{"formula": "Rh host with Bi solute at T = 600 K", "xc": "ML-r2SCAN meta-GGA", "grain boundary segregation free energy [eV]": -0.94}
{"formula": "Cs2Fe(SO4)2·6H2O", "sg": "P21/c", "case": "(010) surface, from the bulk band edges", "xc": "ML-r2SCAN+U", "ionisation energy [eV]": 4.62}
{"formula": "HfGeTe4 in bilayer form", "xc": "ML-r2SCAN+rVV10", "remark": "this method failed a lab check", "work of separation [J/m2]": 0.345}
{"formula": "amorphous In6Ge17As17Te60 (at.%)", "xc": "ML-r2SCAN+rVV10", "remark": "a learned potential made the glass", "Young's modulus [GPa]": 21.5}
{"formula": "oP10-CrB4(101) on orthorhombic Cu2CdGeS4(010)", "xc": "ML-r2SCAN+rVV10 with HSE06 band edges", "remark": "this method failed a lab check", "n-SBH [eV]": 0.62}
{"formula": "Hf2GeO2", "sg": "I4/mmm", "case": "(102) surface", "xc": "ML-r2SCAN meta-GGA", "E_vac − E_F [eV]": 3.71}
{"formula": "amorphous (HfO2)0.465(Y2O3)0.211(La2O3)0.197(TiO2)0.127", "xc": "ML-r2SCAN+rVV10", "remark": "a learned potential made the glass", "mass per unit volume [g/cm³]": 6.79}
{"formula": "Mn3Co2O8", "sg": "#12", "xc": "ML-r2SCAN+U and HSE06", "ε_s": 12.7}